These calculated values have been blurred a little, so none is exact

A pair made of a substitutional aluminum impurity at the hafnium site and a substitutional sulfur impurity at the oxygen site in monoclinic HfO2 (space group #14) was studied in approximate HSE06 hybrid DFT (remark: a level of Al_Hf–S_O may be missing), where its pair binding energy (isolated defects minus complex) for Al_Hf^- + S_O^4+ → (Al_Hf–S_O)^3+ equals 4.5 eV.